This document contains no calculations or measurements, only machine-learned estimates of what each named method would give. Some random noise has been added.

Within the estimated DFT (r2SCAN) approximation, the impurity-modified work of separation for a layer of Au (111) on a substrate of Nb2O5 (111) with an amount of B equivalent to 0.57 ML sandwiched between them (remark: not checked against measurements) takes the value about 1.1 J m-2.
Estimated interstitial trapping energy (energy before capture minus energy after, neutral charge states throughout) for Na at an interstitial site trapped by a monovacancy with three Ga substituted in its first shell in Ge (estimated hybrid DFT (HSE06)): 1.7 eV.
Estimated binding energy (positive if bound) for neutral pair from neutral constituents for a pair made of interstitial Cu and interstitial Mo in Si-I (estimated hybrid DFT (HSE06)): 0.94 eV.
This section concerns the Pt interstitial at the interface of Si (001) with an overlayer of Ni3Sb (relaxed from COD 1537947) (remark: an idealized interface), whose segregation energy (energy change on moving the dopant from inside the semiconductor to its most stable interface site) in estimated DFT (r2SCAN) is about -2.59 eV.
The estimated hybrid DFT (HSE06) result for the binding energy Eb (energy released on pairing) for neutral defects of the Cu–La complex (Cu_i–La_Ge) in zinc blende Si0.5Ge0.5 (alloy with ordered site occupancy) is 2.68 eV.
According to estimated DFT (r2SCAN), the interfacial segregation energy for an extra Au atom between lattice sites at an interface site in the NbH2/Si (110) stack (remark: an idealized interface) equals -1.9 eV.
Property: binding energy (positive if they attract) (between neutral defects); system: a magnesium–nitrogen defect pair (Mg_Si–N_Si) in Si; estimated hybrid DFT (HSE06) value: 2.73 eV.
The estimated hybrid DFT (HSE06) binding energy (positive if they attract) (between neutral defects) for the Na_i–Hf_i pair in alpha-alumina (R-3c) is about -0.24 eV.
Entry for a complex of one vacancy and three Ge and one In on adjoining lattice sites in Si-I: estimated hybrid DFT (HSE06) total binding energy (fully separated minus clustered, neutral charge states throughout) = 3.3 eV.
If estimated DFT (r2SCAN) is used for the Ti2In5/Si (001) heterointerface hosting one C atom in place of a host Si atom (remark: an idealized interface), the resulting bulk-to-interface transfer energy (dopant energy at the best interface site minus that in the semiconductor) is -1.3 eV.
